Estimated by a model fitted to DFT

rutile SnO$_{2}$, C–Nb defect pair ($\mathrm{C_{O}}$–$\mathrm{Nb_{Sn}}$) by ML-predicted HSE06 (remark: shallow levels aren't counted) => transition level above valence band (+3/0) 2.16 eV
HfSiO4 [I41/amd], Al on Hf's site next to Na on Si's site by ML-predicted HSE06 (remark: shallow levels aren't counted) => transition level above valence band (+1/0) 0.79 eV
baddeleyite-type HfO$_{2}$, Al–O defect pair ($\mathrm{Al_{Hf}}$–$\mathrm{O_{i}}$) by surrogate HSE06 => binding energy (positive if they attract) (Al_Hf(-1) + O_i(0) → Al_Hf–O_i(-1)) 0.63 eV
monoclinic ZrO$_{2}$, Cl–H defect pair ($\mathrm{Cl_{i}}$–$\mathrm{H_{i}}$) by ML-HSE06 => binding energy (positive if they attract) (Cl_i(-1) + H_i(+1) → Cl_i–H_i(0)) 0.77 eV
ordered Hf$_{0.5}$Zr$_{0.5}$O$_{2}$ [Pc], Y–Cu defect pair ($\mathrm{Y_{Hf}}$–$\mathrm{Cu_{i}}$), atomically ordered alloy by estimated HSE06 => binding energy (positive if they attract) (Y_Hf(-1) + Cu_i(+2) → Y_Hf–Cu_i(+1)) 0.43 eV
wurtzite AlN [P6$_{3}$mc], Y–C defect pair ($\mathrm{Y_{Al}}$–$\mathrm{C_{i}}$) by ML-predicted HSE06 => binding energy (positive if they attract) (Y_Al(0) + C_i(+2) → Y_Al–C_i(+2)) 0.53 eV
4H-SiC, Se–vacancy defect pair ($\mathrm{Se_{Si}}$–$\mathrm{V_{Si}}$) by ML-HSE06 (remark: shallow levels aren't counted) => transition level below conduction band (+1/0) 1.76 eV
beta-Ga2O3 [C2/m], Cl on O's site next to I on O's site by ML-predicted HSE06 => binding energy (positive if they attract) (Cl_O(+1) + I_O(+2) → Cl_O–I_O(+3)) -0.41 eV
wurtzite BeO, diffusion of O-site Cl via O vacancies, +1 charge state by ML-estimated HSE06 => migration barrier 5.2 eV
fluorite-type NiSi$_{2}$, diffusion of Si-site Co via Si vacancies by surrogate r2SCAN => migration barrier 1.86 eV
BN [F-43m], Mo on B's site next to interstitial F by surrogate HSE06 => binding energy (positive if they attract) (between neutral defects) 4.52 eV
alpha-GaN, Y–Be defect pair ($\mathrm{Y_{Ga}}$–$\mathrm{Be_{i}}$) by surrogate HSE06 => binding energy (positive if they attract) (Y_Ga(0) + Be_i(+2) → Y_Ga–Be_i(+2)) 0.37 eV